Machine-learning estimates, not calculations

Task: estimate the ML-DFT-HSE06 result for a vacancy on the Hf sublattice next to As substituting for O in m-hafnium(IV) oxide.
Answer: pairing energy for As_O⁺⁵ + V_Hf⁰ ⇌ (As_O-V_Hf)⁺⁵ (positive = bound) 6.92 eV

Task: estimate the estimated DFT-HSE06 result for Ru substituting for Si next to Ru substituting for Si in 4H-carborundum (remark: shallow levels aren't counted).
Answer: (+2/+1) CTL above the VBM 1.03 eV

Q: What does ML-DFT-HSE06 give for N substituting for O next to As substituting for Zr in monoclinic zirconium(IV) oxide?
A: The pairing energy for Fermi level at the host's own trapped hole's level (positive = bound) is 0.24 eV.

Q: What does ML-DFT-HSE06 give for Ca on Al's site next to Mn on Al's site in theta-Al2O3 (C2/m)?
A: The pairing energy for neutral pair from neutral constituents (positive = bound) is 1.72 eV.